{"formula": "(001)-oriented Ta5Si3 surface", "sg": "No. 115", "xc": "ML-r2SCAN", "electron work function [eV]": 4.2}
{"formula": "LaPd2Ga", "sg": "Pnma", "case": "(210) surface", "xc": "ML-r2SCAN", "electron work function [eV]": 3.5}
{"formula": "KLa3Sc2Zr4As4O5", "sg": "P4/mmm", "case": "(001) surface", "xc": "ML-r2SCAN", "electron work function [eV]": 1.5}
{"formula": "(001)-oriented Ba2Cu2FeO6 surface", "sg": "No. 12", "xc": "ML-r2SCAN", "electron work function [eV]": 2.7}
{"formula": "(103)-oriented SmOs4N5 surface", "sg": "No. 71", "xc": "ML-r2SCAN", "electron work function [eV]": 4.4}
{"formula": "(100)-oriented Ba surface", "sg": "No. 229", "xc": "ML-r2SCAN", "electron work function [eV]": 2.2}
{"formula": "(310)-oriented TaRh3C surface", "sg": "No. 221", "xc": "ML-r2SCAN", "electron work function [eV]": 4.5}
{"formula": "CoMo2N3", "sg": "P63/mmc", "case": "(10-14) surface", "xc": "ML-r2SCAN", "electron work function [eV]": 4.3}